Estimates, from a fitted model

ML-estimated high-frequency dielectric constant:
Y2Ti4O11, 4.80
LuZrO3, 4.57
Cr2CdSe0.7S3.3, 7.4
Sr0.95Ge0.05Se, 4.88
CsTaO3, 3.85
SbF5 (P6_3/mmc, No. 194), 2.03
Rb4SiS4, 3.32
MgSc2S3.55Te0.45, 5.8
BaNaIBr2, 3.20
Mg2CoNiO4, 3.89
La0.046Al0.64In0.13Ga0.184N, 4.71
Cs3BiO3, 3.46
Ge2Sb2P4S, 13.1
LuPSe3, 7.0
Cr2PbS4, 10.0
K6Mg7Si2O14, 2.55
PCl5 (C2/m, No. 12), 3.32
Zr0.5V0.5Br3.1, 3.97
CdO2, 3.76
KRbI2, 2.66
BaTl2SnS4, 6.3
Ga0.69In0.31P, 9.1
Sr2CsI5, 3.25
Zn3LaPO7, 3.31
Mg0.7Cu0.3O, 4.17
Sc0.23In0.02Ga0.525B0.225N, 5.3
ZrFe6Hg3PbS15, 9.6
CsNaHgBr4, 2.98
Ba2EuAs2, 9.3
Al2SiO4, 2.86
Li3Hf2F11, 2.17
YTm2AlI2O5, 3.97